# Machine-learning estimates for materials that may not exist (not simulated directly)

We ran ML-DFT-r2SCAN on Bi3SbS6 in C2/m, #12 and found that its r2SCAN electronic dielectric constant is 11.8.
When Zr3H10Mn2N2Se2 in Cmc21 is calculated with ML-r2SCAN+rVV10 and HSE06, the ε∞ is 7.56.
We ran ML-DFT-HSE06 on Cr2CaSe4 in P2/m, #10 and found that its ε∞ is 8.00.
We ran ML-DFT-r2SCAN on CrInCdS4 in Pnma, #62 and found that its r2SCAN electronic dielectric constant is 7.70.